formula & symmetry & case & theory & remark & result \\
\hline
Li4Zn2BiBS7 & C2 & (001) surface & ML-r²SCAN+rVV10 & - & occupied surface-state energy referenced to the valence band top 0.212 eV \\
Cu5Al & Cmmm & - & ML-r²SCAN & - & free-carrier plasma energy without interband screening 8.60 eV \\
RhNiB & Pnma & - & ML-r²SCAN & - & energetic preference for ferromagnetism over the lowest-lying alternative ordering 2 meV per magnetic atom \\
KUCl$_6$ & C2/m & - & ML-r²SCAN+rVV10 & - & splitting between the top valence band and the next same-spin band 0.702 eV \\
La$_2$TeO$_6$ (lanthanum orthotellurate) & Cmce & (001) surface & ML-r²SCAN & - & mean of the two principal surface stresses (tension positive) 0.31 N/m \\
Y2Lu & I4/mmm & - & ML-r²SCAN & - & 550 nm reflectance 50.1 % \\
trirutile V$_2$WO$_6$ & - & - & ML-r²SCAN+rVV10 & - & Young's modulus (Y) 262 GPa \\
ZnBeGe2N4 & I-4 & N vacancy & ML-HSE & further charges may be stable & transition level ε(0/-1) measured down from the CBM 0.70 eV \\
Nb$_3$ZnC & C2/m & - & ML-r²SCAN & - & second-order elastic constant C$_{66}$ 96.5 GPa \\
LaScCu2 & P4/mmm & - & ML-r²SCAN & - & resistivity–mean free path product along the best axis 9.4 ×10⁻¹⁶ Ω m² \\
YCuSnS3 & P21/m & - & ML-r²SCAN shifted to the HSE06 gap & - & direct optical absorption onset E$_{onset}$ at 10 μm⁻¹ 3.01 eV \\
Cu3Zn(OH)6F2 & R-3m & - & ML-r²SCAN & - & cohesion energy 3.76 eV atom⁻¹ \\
Fr$_9$AlCu$_9$As$_7$ & R-3m & - & ML-r²SCAN+rVV10 & - & specific heat at constant volume at 298 K 0.206 kJ/(kg K) \\
FeV(Ta$_2$O$_7$)$_2$ & P1 & - & ML-r²SCAN+U and HSE06 & - & largest shear piezoelectric strain coefficient 10.6 pC/N \\
Y$_3$CoGa$_3$Sn$_2$ & P-62m & - & ML-r²SCAN & - & ε$_2$^inter(1 eV) 18.3 \\
Na$_3$Cu$_9$Te$_4$Se$_4$ & P4mm & - & ML-r²SCAN & - & C$_{abs}$/V of a small sphere in water (400–700 nm) 6.29 μm²/μm³ \\